Surrogate-model predictions

surrogate r2SCAN+rVV10 gives a SiO$_{2}$(101) [I-42d]/SrGeTeO$_{6}$(0001) [P312] stack a work per unit area to separate the interface into two free surfaces of 1 J/m2.